Summary
Rb2Te5
ML-estimated ΔH_f: -0.63 eV/atom
Summary
MgH₈SeO₈
ML-estimated ΔH_f: -1.2 eV/atom
Summary
MgSi₂ (space group P4₂/mnm, #136)
ML-estimated ΔH_f: -0.05 eV/atom
Summary
Bi₀.₇PdPb₁.₃
ML-estimated ΔH_f: -0.22 eV/atom
Summary
Cs₂AgErCl₆ (space group Fm3̄m, #225)
ML-estimated ΔH_f: -2.2 eV/atom
Summary
MgSe2O7
ML-estimated ΔH_f: -1.2 eV/atom
Summary
NaEuH₂CN₅
ML-estimated ΔH_f: -0.64 eV/atom
Summary
Zr₀.₈₁S₁.₈₈Ge₀.₁₂
ML-estimated ΔH_f: -1.8 eV/atom
Summary
Na₃Si₂
ML-estimated ΔH_f: -0.09 eV/atom
Summary
NaGaF₄
ML-estimated ΔH_f: -3.1 eV/atom
Summary
CdSn
ML-estimated ΔH_f: -0.06 eV/atom
Summary
InO₀.₁Se₀.₉I
ML-estimated ΔH_f: -0.69 eV/atom